ML estimates (not simulated directly):

According to ML-r²SCAN, calcium lanthanum hydride (CaLa2H8) in No. 71 has a mean electron mass of 0.97 electron masses.
At the ML-r2SCAN+rVV10 level, Mn3Ge3TeSeS4 in No. 14 shows an energy of formation of -0.57 eV per atom.
At the ML-r2SCAN+rVV10 with HSE06 band edges level, 4H SiC(10-10) grown on rhombohedral B6As(01-12) shows a valence offset (film less substrate) of 0.26 eV.
According to ML-r²SCAN, the (100) surface of Sc3TiAs4 in Cmmm has a work function of 4.03 eV.
According to ML-r2SCAN+rVV10, the Al2SeSBr2(33-1) surface in No. 8 (from the bulk band edges) has an ionization potential of 6.89 eV.
At the ML-r2SCAN+rVV10 with HSE06 band edges level, scheelite-type CaWO4(112) covered by face-centered cubic Au(111), lattice match 3 (remark: this method failed a lab check) shows an electron barrier of 2.04 eV.
According to ML-r²SCAN, Cs2KCo(CN)6 in P21/c has an energy of formation of -0.23 eV per atom.
According to ML-HSE, silver magnesium tin chloride (Ag2MgSn2Cl8) in No. 12 has an electronic permittivity of 3.78.